Estimates for ideal, clean interfaces

{"formula": "Pm-3m HfRu(100) on F-43m NbRuSb(100)", "xc": "ML-predicted r2SCAN+rVV10", "remark": "this method failed a lab check: work of separation", "ideal work of separation [J m-2]": 3.51}
{"formula": "Pnnm Zr2Se (100)/Pm-3m MgAg (100)", "xc": "ML-predicted r2SCAN+rVV10", "ideal work of separation [J m-2]": 1.57}